## TiS3(001) covered by CaF2(111)
ML-r²SCAN+rVV10 with HSE06 band edges results
valence offset (film less substrate): -3.73 eV

## Si(110) covered by KAs(001), fit 2
ML-r²SCAN+rVV10 with HSE06 band edges results
valence offset (film less substrate): 0.18 eV

## SrWO4(001) covered by YCuO2(10-10)
ML-r²SCAN+rVV10 with HSE06 band edges results
valence offset (film less substrate): 2.65 eV

## R-3m Bi2Te3(0001) on Pnma Mg2SiO4(100)
ML-r²SCAN+rVV10 with HSE06 band edges results
valence offset (film less substrate): 1.35 eV

## CaO(100) covered by ScAl3N4(010) [wurtzite (11-20)], fit 2
ML-r²SCAN+rVV10 with HSE06 band edges results
valence offset (film less substrate): 0.90 eV

## RuGe(100) covered by BaO(100)
ML-r²SCAN+rVV10 with HSE06 band edges results
valence offset (film less substrate): -1.90 eV

## ZnSiO3(110) covered by Bi2SiO5(110)
ML-r²SCAN+rVV10 with HSE06 band edges results
valence offset (film less substrate): 1.16 eV

## C2/c Y2SiO5(10-1) on P63/mmc MoSe2(0001)
ML-r²SCAN+rVV10 with HSE06 band edges results
valence offset (film less substrate): -2.41 eV